The numbers that follow are not calculations or measurements: all are machine-learned estimates of what the specified method would give. Some random noise has been added.

Entry for H substituting for Ge next to the S_i defect in SiGe, ordered as zinc blende (the real alloy is random) (remark: all defects neutral): ML-HSE06 defect-pair binding energy = 3.3 eV.
The ML-HSE06 result for the incremental binding energy (separate cluster and interstitial minus the combined complex, all neutral) of a single C interstitial bound to the vacancy-centred Mg2V cluster in Ge is 3.68 eV.
ML-HSE06 | an interstitial O atom trapped by a dopant-vacancy complex of composition Sn3V in Ge | capture energy (drop in energy on adding one neutral interstitial to the neutral cluster) | 1.4 eV
For reference, the ML-HSE06 binding energy of the added interstitial for Ag at an interstitial site attached to the vacancy-dopant cluster Sb3V in Ge (Fd-3m) (remark: all defects neutral) is 2.6 eV.
The ML-HSE06 result for the total vacancy-dopant binding energy of the Sb2Sn2V cluster in silicon (remark: all defects neutral) is 4.5 eV.
For the pair binding strength (energy by which the neutral pair lies below its separate neutral constituents) for the 1NN complex of one Al atom in an interstitial position with one Mo atom in place of a host Ge atom in Ge (Fd-3m), the ML-HSE06 value is 2.2 eV.
If you need the pair dissociation energy (energy needed to split the neutral pair into isolated neutral defects) for the 1NN complex of one F atom in an interstitial position with Be substituting for Ge in SiGe, ordered as zinc blende (the real alloy is random), ML-HSE06 gives about 1.8 eV.
For the pair dissociation energy (energy needed to split the neutral pair into isolated neutral defects) of Zn on a host lattice site immediately neighbouring one Ta atom in an interstitial position in Ge (Fd-3m), ML-HSE06 yields 1.8 eV.
The ML-HSE06 value of the total neutral-cluster binding energy for the C3PV complex in silicon is about 3.76 eV.
Turning to a single Ta atom replacing Ge and the Br-on-Si substitution in adjacent positions in the SiGe lattice, the ML-HSE06 pair binding energy (neutral charge states, negative if unbound) amounts to 1.3 eV.
In the case of a defect pair in germanium with the Mn_i defect next to Na substituting for Ge (remark: all defects neutral), the defect-defect binding energy from ML-HSE06 is 2.4 eV.
In this work, the neutral-pair binding energy for the Si-on-Ge substitution directly beside Nb on a host lattice site in germanium at the ML-HSE06 level is 0.2 eV.
Result for a single La atom replacing Si adjacent to Li substituting for Ge in SiGe (F-43m), ML-HSE06 level, pair dissociation energy (energy needed to split the neutral pair into isolated neutral defects): 3.40 eV.
For a pair of adjacent defects in SiGe (F-43m) comprising a single Au atom replacing Si and the Fe-on-Si substitution, the pairing energy (isolated neutral defects minus neutral pair, positive if bound) at the ML-HSE06 level of theory is about 0.45 eV.
With ML-HSE06, the pairwise binding energy for the nearest-neighbour pair of Hf at an interstitial site and Sn substituting for Ge in SiGe, ordered as zinc blende (the real alloy is random) (remark: all defects neutral) is about 0.8 eV.
